## Li24Mn7Ge3Cl44 (space group C2/m)
ML-r2SCAN+U+rVV10 results
ΔHf: -1.80 eV per atom